Machine-learning estimates, not calculations

tetragonal SrWO4 (101)/rhombohedral AlF3 (01-12) interface
functional: surrogate r²SCAN+rVV10
work of separation: 0.37 J/m²

Pm-3m MgAu(100) on Pmc21 AlInN2(110) [wurtzite (10-10)]
functional: surrogate r²SCAN+rVV10
remark: this method failed a lab check: work of separation
work of separation: 1.99 J/m²